Estimated by a model fitted to DFT

Lu on B's site next to Nb on B's site in h-BN was studied in surrogate HSE06, where its complex binding energy with E_F at the conduction band's bottom equals 1.15 eV.